Approximate values from a learned model for known or invented materials (not simulated directly):

With ML-r2SCAN meta-GGA, we obtain for amorphous Fe-P-B-Ta (28 at.% P, 13 at.% B and 6 at.% Ta, balance Fe) (remark: a learned potential made the glass; the modulus is about 15% above a fully relaxed glass's) an elastic modulus of 162 GPa.
With ML-r2SCAN meta-GGA, we obtain for amorphous Bi-W (37 at.% W, balance Bi) (remark: a learned potential made the glass; the modulus is about 15% above a fully relaxed glass's) an elastic modulus of 45.5 GPa.